1. orthorhombic BaGa3Ge3Ir2Rh2 (Fmm2, orthorhombic): ML-r2SCAN heat of formation -0.57 eV/atom